Rough figures, taken from calculations and perturbed at random

Calculations on a nearest-neighbor pair of a Ta_Hf substitution and Sc on the Hf site in HfO2 (space group Pca21) with approximate HSE06 yield a binding energy in the neutral charge state of 4.22 eV.
Calculations on the Li_Ga-Li_Ga pair in wurtzite GaN with approximate HSE06 (remark: Li_Ga–Li_Ga(-4) may not be converged) yield a complex binding energy, Li_Ga(-2) + Li_Ga(-2) → Li_Ga–Li_Ga(-4) of -1.92 eV.